Surrogate-model predictions

ML-estimated r2SCAN+rVV10 predicts that a cubic Cs₂TeCl₆(111)/trigonal BaMg₂Sb₂(0001) junction has a work of separation W_sep of 0.29 J m-2.

ML-estimated r2SCAN+rVV10 gives a trigonal Ag₂F(01-11)/tetragonal NbP(103) junction a work of separation W_sep of 1.45 J m-2.

ML-estimated r2SCAN+rVV10 gives a rhombohedral B(10-11)/cubic GeTe(111) junction a work of separation W_sep of 1.9 J m-2.

ML-estimated r2SCAN+rVV10 predicts that Fm-3m TiN(100) on Cmcm ZrSi(010) has a work of separation W_sep of 1.35 J m-2.

ML-estimated r2SCAN+rVV10 gives Co(0001) on Sr-ended SrSnO₃(010) (orthorhombic perovskite structure) (remark: this method failed a lab check: a work of adhesion's change between two substrates) a work of separation W_sep of 1.1 J m-2.

ML-estimated r2SCAN+rVV10 predicts that a trigonal Ti₂O(0001)/cubic BeSe(110) junction (remark: this method failed a lab check: work of separation) has a work of separation W_sep of 2.19 J m-2.

ML-estimated r2SCAN+rVV10 gives Ru(0001) on YSi(010) (CrB structure) (remark: this method has passed no lab check, and failed one on pairs that react) a work of separation W_sep of 3.01 J m-2.

ML-estimated r2SCAN+rVV10 predicts that a β-Mg₂Si(111)/cubic ZnS(111)A junction has a work of separation W_sep of 1.07 J m-2.

ML-estimated r2SCAN+rVV10 predicts that an orthorhombic Zr₃AlN(001)/tetragonal SrGa₄(101) junction has a work of separation W_sep of 2.56 J m-2.

ML-estimated r2SCAN+rVV10 gives a rhombohedral Bi₄Se₃(0001)/cubic BeSe(100) junction (remark: this method failed a lab check: work of separation) a work of separation W_sep of 0.34 J m-2.

ML-estimated r2SCAN+rVV10 gives P63/mmc NiSb(10-11) on I4/mmm BaO2(001) (remark: this method failed a lab check: work of separation) a work of separation W_sep of 1.25 J m-2.

ML-estimated r2SCAN+rVV10 gives an orthorhombic Ca₂Sn(100)/trigonal CdAs₂O₆(10-12) junction a work of separation W_sep of 2.79 J m-2.

ML-estimated r2SCAN+rVV10 gives a hexagonal ScB₂(0001)/tetragonal V₃B₂(201) junction a work of separation W_sep of 6.12 J m-2.

ML-estimated r2SCAN+rVV10 gives C2 Ni5Ge3(110) on I4/mcm Fe2B(101) a work of separation W_sep of 3.72 J m-2.

ML-estimated r2SCAN+rVV10 predicts that NiAl(110) on Mo-ended SrMoO₃(001) (cubic perovskite structure) (remark: this method has passed no lab check, and failed one on pairs that react) has a work of separation W_sep of 1.87 J m-2.

ML-estimated r2SCAN+rVV10 gives a β′-TaRu(111)/cubic BaZrO₃(100) junction (remark: this method failed a lab check: work of separation) a work of separation W_sep of 2.55 J m-2.

ML-estimated r2SCAN+rVV10 gives a cubic HoTl(100)/cubic CaF₂(110) junction (remark: this method failed a lab check: work of separation) a work of separation W_sep of 1.24 J m-2.

ML-estimated r2SCAN+rVV10 predicts that Be(0001) on TiO2(110) (brookite structure) (remark: this method failed a lab check: a work of adhesion's change between two substrates) has a work of separation W_sep of 0.89 J m-2.

ML-estimated r2SCAN+rVV10 predicts that a trigonal Pd₃P₂S₈(0001)/cubic Li₂Te(111) junction has a work of separation W_sep of 0.13 J m-2.

ML-estimated r2SCAN+rVV10 gives a tetragonal AgGaSe₂(110)/tetragonal AgAlSe₂(110) junction a work of separation W_sep of 0.91 J m-2.

ML-estimated r2SCAN+rVV10 predicts that a fcc Au(111)/spinel MgIn₂S₄(100) junction (remark: this method failed a lab check: work of separation) has a work of separation W_sep of 0.86 J m-2.

ML-estimated r2SCAN+rVV10 gives Cmcm Fe3Al2Si4(010) on Fm-3m BaTe(100) (remark: this method failed a lab check: work of separation) a work of separation W_sep of 0.82 J m-2.

ML-estimated r2SCAN+rVV10 predicts that a body-centered tetragonal In(110)/hexagonal Hf(10-11) junction has a work of separation W_sep of 2.78 J m-2.

ML-estimated r2SCAN+rVV10 predicts that a C15 LuIr₂(111)/trigonal Ag₂BaS₂(0001) junction (remark: this method failed a lab check: work of separation) has a work of separation W_sep of 2.35 J m-2.